# ML estimates for real and hypothetical materials (not simulated directly)

We ran ML-r²SCAN on PtTe3 (R-3m) and found that its elastic constant C$_{33}$ is 60 GPa.